Machine-learning estimates, not calculations

ML-estimated r2SCAN+rVV10 gives Ta (100) deposited on Zr2Ni (101) a work of separation of 4 J/m2.

ML-estimated r2SCAN+rVV10 predicts that Pd (110) deposited on In2Ge2O7 (010) (remark: this method failed a lab check: work of separation) has a work of separation of 1.6 J/m2.

ML-estimated r2SCAN+rVV10 predicts that Ti2N (110) deposited on Mo2GaC (10-12) has a work of separation of 4.9 J/m2.

ML-estimated r2SCAN+rVV10 gives CaMoO4 (001) deposited on RbGeI3 (100) a work of separation of 0.3 J/m2.

ML-estimated r2SCAN+rVV10 predicts that BiGaO3 (001) deposited on Ta3N5 (110) has a work of separation of 1.5 J/m2.

ML-estimated r2SCAN+rVV10 gives Zr (0001)/B-terminated TaB2 (0001) (remark: this method has passed no lab check, and failed one on pairs that react) a work of separation of 6.6 J/m2.

ML-estimated r2SCAN+rVV10 gives WSi2 (001) deposited on BP (110) (remark: this method failed a lab check: work of separation) a work of separation of 2.4 J/m2.

ML-estimated r2SCAN+rVV10 predicts that ZrB12 (111) deposited on YFeO3 (110) (remark: this method failed a lab check: work of separation) has a work of separation of 2.3 J/m2.

ML-estimated r2SCAN+rVV10 gives MgPd (110) deposited on RbLaSe2 (10-14) (remark: this method failed a lab check: work of separation) a work of separation of 0.9 J/m2.

ML-estimated r2SCAN+rVV10 predicts that Y (0001)/BaO-terminated BaSnO3 (001) (remark: this method failed a lab check: a work of adhesion's change between two substrates) has a work of separation of 1.3 J/m2.

ML-estimated r2SCAN+rVV10 gives Sn (110) deposited on CuTe (001) a work of separation of 0.5 J/m2.

ML-estimated r2SCAN+rVV10 predicts that Hf (10-10) deposited on RbLuS2 (10-11) (remark: this method failed a lab check: work of separation) has a work of separation of 1.1 J/m2.

ML-estimated r2SCAN+rVV10 gives Li2PdO2 (001) deposited on Sr3Sn2O7 (100) a work of separation of 0.9 J/m2.

ML-estimated r2SCAN+rVV10 gives rhombohedral LaAlO3 (01-12) deposited on CuCl (100) a work of separation of 1.5 J/m2.

ML-estimated r2SCAN+rVV10 gives TlI (010) deposited on Sm2O2S (0001) a work of separation of 0.4 J/m2.

ML-estimated r2SCAN+rVV10 gives LiGa (111) deposited on DyH2 (111) a work of separation of 1 J/m2.

ML-estimated r2SCAN+rVV10 predicts that PrHg (110) deposited on SiC (110) (F-43m) (remark: this method failed a lab check: work of separation) has a work of separation of 2.5 J/m2.

ML-estimated r2SCAN+rVV10 predicts that P-62m Pt2Ge(10-10) on P63mc MgTe(10-10) (remark: this method failed a lab check: work of separation) has a work of separation of 1.2 J/m2.

ML-estimated r2SCAN+rVV10 predicts that V2GaC (10-10) deposited on WSe2 (0001) (remark: this method failed a lab check: work of separation) has a work of separation of 0.4 J/m2.

ML-estimated r2SCAN+rVV10 gives Sb (0001) deposited on cubic ZnS (111)A (remark: this method failed a lab check: work of separation) a work of separation of 0.4 J/m2.

ML-estimated r2SCAN+rVV10 gives Au (110) deposited on CoGe2 (111) a work of separation of 2.3 J/m2.

ML-estimated r2SCAN+rVV10 gives PdTe (0001) deposited on LuPd (110) a work of separation of 2.7 J/m2.

ML-estimated r2SCAN+rVV10 gives V (110) deposited on AgAlTe2 (103) (remark: this method failed a lab check: work of separation) a work of separation of 2.4 J/m2.

ML-estimated r2SCAN+rVV10 gives I-43m Pd16S7(110) on P-3m1 SiTe2(01-11) a work of separation of 1.9 J/m2.

ML-estimated r2SCAN+rVV10 gives Sc5Si3 (10-10) deposited on Ca (110) a work of separation of 1.5 J/m2.

ML-estimated r2SCAN+rVV10 predicts that Pa-3 RuTe2(100) on P-4m2 HgCdTe2(100) [zincblende (110)] has a work of separation of 0.6 J/m2.

ML-estimated r2SCAN+rVV10 gives Cr5B3 (112) deposited on Sr3GaN3 (0001) (remark: this method failed a lab check: work of separation) a work of separation of 2.7 J/m2.

ML-estimated r2SCAN+rVV10 predicts that Fm-3m Cu(111) on R-3m NiBr2(0001) (remark: this method failed a lab check: work of separation) has a work of separation of 0.4 J/m2.

ML-estimated r2SCAN+rVV10 gives hexagonal Co (10-11) deposited on CeO2 (111) (remark: this method failed a lab check: work of separation) a work of separation of 1.9 J/m2.

ML-estimated r2SCAN+rVV10 gives Fm-3m NaCl(100) on I-42m Cu2HgSiTe4(103) a work of separation of 0.3 J/m2.

ML-estimated r2SCAN+rVV10 gives F-43m InP(110) on R-3m KErS2(10-14) a work of separation of 0.6 J/m2.

ML-estimated r2SCAN+rVV10 gives Mo2C (010) deposited on VIr3 (111) a work of separation of 5.2 J/m2.